Machine-learning estimates, not calculations

According to ML-estimated r2SCAN+rVV10, a cubic LaPt₂(110)/tetragonal TiH₂(101) junction has a work of separation of 2.29 J/m². At the ML-estimated r2SCAN+rVV10 level, an orthorhombic YSi(010)/hexagonal BaAgP(112̄0) junction (remark: this method failed a lab check: work of separation) shows a work of separation of 1.37 J/m². According to ML-estimated r2SCAN+rVV10, a C49 ZrSi₂(010)/Pu2C3-type Y₂C₃(100) junction has a work of separation of 2.94 J/m². At the ML-estimated r2SCAN+rVV10 level, an orthorhombic Cu₂SnTe₃(101)/CsCl-type TbMg(100) junction shows a work of separation of 2.25 J/m². According to ML-estimated r2SCAN+rVV10, a hexagonal Hf₂S(101̄2)/hexagonal YB₂(101̄1) junction has a work of separation of 2.72 J/m². At the ML-estimated r2SCAN+rVV10 level, the Bi(0001)–Zr-ended ZrB₂(0001) interface (remark: this method has passed no lab check, and failed one on pairs that react) shows a work of separation of 1.74 J/m². At the ML-estimated r2SCAN+rVV10 level, an orthorhombic Ag₃Sn(021)/SnSe(100) [Pnma] junction (remark: this method failed a lab check: work of separation) shows a work of separation of 0.72 J/m². At the ML-estimated r2SCAN+rVV10 level, a cubic MgPd(111)/cubic TaC(100) junction shows a work of separation of 2.23 J/m². According to ML-estimated r2SCAN+rVV10, I-42m Cu2CdGeSe4(103) on Pnnm FeAs2(010) has a work of separation of 0.71 J/m². At the ML-estimated r2SCAN+rVV10 level, the Na(110)–SrMoO₄(112) interface (remark: this method failed a lab check: a work of adhesion's change between two substrates) shows a work of separation of 0.66 J/m². At the ML-estimated r2SCAN+rVV10 level, Fm-3m Na2Se(111) on Immm Li2PdO2(001) shows a work of separation of 0.41 J/m². According to ML-estimated r2SCAN+rVV10, the Tl(0001)–BaO-ended BaSnO₃(001) interface (remark: this method failed a lab check: a work of adhesion's change between two substrates) has a work of separation of 0.59 J/m². At the ML-estimated r2SCAN+rVV10 level, a tetragonal CuGaSe₂(110)/monoclinic Cu₂SiSe₃(010) junction shows a work of separation of 1.15 J/m². According to ML-estimated r2SCAN+rVV10, an A15 Nb₃Te(110)/tetragonal CoPt(100) junction has a work of separation of 4.83 J/m². At the ML-estimated r2SCAN+rVV10 level, a tetragonal NbPd₃(112)/cubic YbHg(110) junction shows a work of separation of 2.88 J/m². At the ML-estimated r2SCAN+rVV10 level, a hexagonal Zr₅Si₃(101̄0)/orthorhombic Ge₂ON₂(100) junction (remark: this method failed a lab check: work of separation) shows a work of separation of 4.1 J/m². According to ML-estimated r2SCAN+rVV10, a tetragonal ZrAl₃(101)/B2 TbZn(100) junction has a work of separation of 2.7 J/m². According to ML-estimated r2SCAN+rVV10, an orthorhombic Ir₂Si(001)/hexagonal YB₂(101̄0) junction has a work of separation of 5.25 J/m². According to ML-estimated r2SCAN+rVV10, Cmcm TiSi2(010) on Cmcm CaTi2O4(001) has a work of separation of 2.05 J/m². At the ML-estimated r2SCAN+rVV10 level, a NaCl-type PaN(100)/orthorhombic Bi₂SiO₅(100) junction (remark: this method failed a lab check: work of separation) shows a work of separation of 3.82 J/m². At the ML-estimated r2SCAN+rVV10 level, a TiSi₂(001) [Fddd]/rhombohedral Bi₂Se₃(0001) junction (remark: this method failed a lab check: work of separation) shows a work of separation of 0.79 J/m². According to ML-estimated r2SCAN+rVV10, a CsCl-type TbMg(100)/cubic HoTl(110) junction has a work of separation of 2.27 J/m². At the ML-estimated r2SCAN+rVV10 level, F-43m TiCoSb(110) on R-3m KSmS2(10-14) shows a work of separation of 1.07 J/m². According to ML-estimated r2SCAN+rVV10, a full-Heusler Co₂FeAl(110)/cubic Co₃O₄(110) junction (remark: this method failed a lab check: work of separation) has a work of separation of 2.46 J/m².